Surrogate-model predictions

compound, system, functional, migration barrier [eV]
MgO, "B_i migration, charge state +1", ML-predicted r2SCAN, 1.68